ML-r2SCAN+rVV10 gives amorphous zirconium gallium oxide (Zr₀.₆₃Ga₀.₃₇O₁.₈₁₅) (remark: a learned potential made the glass) an energy of formation from the elements of -3.11 eV/atom.

ML-r2SCAN+rVV10 predicts that amorphous Te-Se-Ge (19 at.% Se and 8 at.% Ge, balance Te) (remark: a learned potential made the glass) has an energy of formation from the elements of 0.07 eV/atom.

ML-r2SCAN+rVV10 gives amorphous lanthanum yttrium titanium hafnium oxide (La₀.₅₃Y₀.₂₂Ti₀.₁₃Hf₀.₁₂O₁.₆₂₅) (remark: a learned potential made the glass) an energy of formation from the elements of -3.73 eV/atom.

ML-r2SCAN+rVV10 gives amorphous Ta36Sb35S20Te9 (remark: a learned potential made the glass) an energy of formation from the elements of -0.26 eV/atom.

ML-r2SCAN+rVV10 gives amorphous silicon calcium magnesium oxide (Si₀.₄₂Ca₀.₄Mg₀.₁₈O₁.₄₂) (remark: a learned potential made the glass) an energy of formation from the elements of -3.18 eV/atom.

ML-r2SCAN+rVV10 gives amorphous tin zinc gallium oxide (Sn₀.₄₁Zn₀.₃₆Ga₀.₂₃O₁.₅₂₅) (remark: a learned potential made the glass) an energy of formation from the elements of -1.76 eV/atom.

ML-r2SCAN+rVV10 gives amorphous lanthanum tantalum oxide (La₀.₇₆Ta₀.₂₄O₁.₇₄) (remark: a learned potential made the glass) an energy of formation from the elements of -3.61 eV/atom.

ML-r2SCAN+rVV10 predicts that amorphous S-Ge-Sb (26 at.% Ge and 18 at.% Sb, balance S) (remark: a learned potential made the glass) has an energy of formation from the elements of -0.20 eV/atom.